Estimates from a network trained on simulations for known or invented materials (not first-principles results):

Cs2LiPaS4 (No. 10) by ML-HSE06 → predicted electronic band gap 2.62 eV
Zn0.25Cd0.75S0.5Te0.5/In0.75Al0.25P (substrate: InAs(001)) by ML-HSE06+SOC (remark: this method failed a lab check) → conduction band offset (In0.75Al0.25P relative to Zn0.25Cd0.75S0.5Te0.5) 0.12 eV
Sr3N2H4 (No. 12) by ML-r2SCAN → static dielectric constant ε_0 15.1
monolayer h-BN on a Ru(0001) electrode by ML-r2SCAN+rVV10 → W_ad (unrelaxed) 0.46 J m⁻²
CrPO4·H2O (No. 15) by ML-r2SCAN+U → shear modulus μ 57 GPa
InPS (No. 62), neutral missing In atom, in the indium-rich limit by ML-r2SCAN → defect formation energy 2.45 eV
Rb6AlS4(11-21) slab (No. 186) by ML-r2SCAN+rVV10 → E_vac − E_F 1.84 eV
FeSO4 (Cmcm), (130) surface, from the bulk band edges by ML-r2SCAN+U → ionization potential 6.64 eV
amorphous S oxynitride with 39% N by ML-r2SCAN+rVV10 (remark: a learned potential made the glass) → Young's modulus 47.6 GPa
Mg30NiCrO32 (No. 123) by ML-r2SCAN+U → electron effective mass 15.8 m0
Sc(0001)/TaN(110) (rock salt type) by ML-r2SCAN+rVV10 (remark: this method failed a lab check) → work of interfacial separation per unit area 4.30 J m⁻²
Pb2CeZrO6(1 1 2) slab (No. 100) by ML-r2SCAN → γ_surf 0.83 J m⁻²